# Estimates from a network trained on simulations for possibly hypothetical materials

ordered NaSi0.5Sn1.5 (Cm) by ML-hybrid DFT (HSE06) => predicted Eg 0.44 eV
CrTiTaO6 (P312), (0001) surface, from the bulk band edges by ML-hybrid DFT (HSE06) => valence band maximum below the vacuum level 8.04 eV
Hf5IrSb3 (P63/mcm), (21-30) surface by ML-DFT (r2SCAN) => workfunction 3.98 eV
Mg3Al2Si3Te12 (Ia-3d), silicon on the aluminum site (Si_{Al}), at the allowed chemical potentials that minimize its formation energy by ML-r2SCAN with HSE06 band edges (remark: further charges may be stable) => ΔHf (EF = E_VBM + Eg/2) 0.62 eV
(O2)Fe(Cl2)F6 (P-1) by ML-r2SCAN+rVV10 => mh* 9.8 m_e
HfInMo2W2O18 (Cm) by ML-DFT (r2SCAN) => incompressibility 43.2 GPa
Ba-Ni-Tl compound BaNi2Tl (Pmmn) by ML-DFT (r2SCAN) => predicted Eg 0.00 eV
VIn2AsO8 (P2/c), interstitial Br by an ML model of the study of a defect (r2SCAN, against HSE06's band edges) (remark: further charges may be stable) => defect formation energy (DFE) with EF at the center of the band gap, under defect-favoring growth conditions 5.00 eV
InS glass (atomic ratio In:S = 35:65) by ML-r2SCAN+rVV10 (remark: a learned potential made the glass) => Young's modulus 38.1 GPa
SrBi3 (Pm-3m), (210) surface by ML-RPBE => E_ads(H) from RPBE 0.53 eV
copper vanadium sulfide (Cu3VS4) (P-43m), hydrogen interstitial defect (H_{i}) by ML-r2SCAN with HSE06 band edges (remark: further charges may be stable) => E(0/−) - E_VBM 1.69 eV
scandium strontium oxide (Sc3SrO7) (P-1), (120) slab by ML-DFT (r2SCAN) => surface energy σ 0.78 J/m^2
In2SnS4 (Pnma), (103) surface by an ML model of the study of adsorption in HSE06 (starting from r2SCAN's structures) => E_ads of CH3 (HSE06) 0.90 eV
MgMoO4 (P2/c), neutral O vacancy, O-rich by ML-DFT (r2SCAN) => energy of formation 4.44 eV
Ag2HgGeS4 (Pc), N on S's site by ML-r2SCAN with HSE06 band edges (remark: further charges may be stable) => E(0/−) - E_VBM 0.50 eV
hafnium manganese zinc oxide (Hf4Mn2Zn2O7) (I4/mmm) by ML-DFT-PBEsol => incompressibility 186 GPa
actinium nitride (AcN) (P6_3/mmc), T = 300 K by ML-DFT (r2SCAN) => isotopically pure lattice thermal conductivity 13.1 W/mK
Ag2BiCd2AlTe2O12 (P-1), temperature: 300 by ML-DFT (r2SCAN) => mean κ_lat at 300 K with no phonon–isotope scattering (r2SCAN phonon BTE) 1.44 W/mK
nickel silicide (Ni3Si) (I4/mmm), (111) slab by ML-DFT (r2SCAN) => workfunction 4.73 eV
sodium gallium oxide (NaGaO2) (I-42d) by ML-r2SCAN, quasi-harmonic to first order => mean linear thermal expansion coefficient at 300 K from r2SCAN 9.4 ppm/°C
RbNb(AsO4)2 (C2/m), (10-1) slab, from the bulk band edges by ML-DFT (r2SCAN) => valence band maximum below the vacuum level 8.41 eV
SbSr on amorphous HfO2, interfacial oxygen 4.5 nm⁻² by ML-DFT (r2SCAN) (remark: a learned potential made the glass; this method failed a lab check) => effective work function 4.04 eV
orthorhombic Sb2S3(100)/tetragonal SnO2(100) by ML-r2SCAN+rVV10 with HSE06 band edges => valence band step from SnO2 to Sb2S3 2.47 eV
cubic AgSbF6(100)/B3 AlSb(110) by ML-r2SCAN+rVV10 with HSE06 band edges => valence band step from AlSb to AgSbF6 -3.01 eV
amorphous Si62Co18Al11Ca9 oxide by ML-DFT (r2SCAN) (remark: a learned potential made the glass) => static dielectric constant 5.86
La–O–N glass (44.3 at.% La, 34 at.% O and 21.7 at.% N) by ML-r2SCAN+rVV10 (remark: a learned potential made the glass) => dens. 6.03 g cm⁻³
AgTaO3/Na0.5K0.5SbO3 heterostructure on CaTiO3(001) by an ML model of a dielectric-dependent hybrid + SOC (remark: this method failed a lab check) => conduction band step from AgTaO3 to K0.5Na0.5SbO3 -1.53 eV
gallium aluminum nitride (Ga2AlN3) (Imm2), germanium on the nitrogen site (Ge_{N}) by ML-r2SCAN with HSE06 band edges (remark: further charges may be stable) => E(0/−) - E_VBM 2.43 eV
barium calcium nickel boride (Ba2Ca2Ni3B5) (C2/m), (001) slab by ML-DFT (r2SCAN) => workfunction 2.67 eV
orthorhombic Ti9Se2(010)/cubic LuMg(100) junction by ML-r2SCAN+rVV10 (remark: this method failed a lab check) => W_sep 2.28 J/m^2
SrGe2N2 (P2/m), (11-2) surface by ML-DFT (r2SCAN) => valence band maximum below the vacuum level 3.54 eV
1T-TaS2–1L-MoTe2 interface by ML-r2SCAN+rVV10 with HSE06 band edges (remark: this method failed a lab check) => n-type Schottky barrier 1.16 eV